Machine-learning estimates, not calculations

Q: What does ML-DFT-HSE06 give for the O–La complex (O_i–La_Zr) in monoclinic ZrO2?
A: The association energy ((La_Zr-O_i)[2+] formed from La_Zr[0] + O_i[2+], energy released on pairing) is 0.95 eV.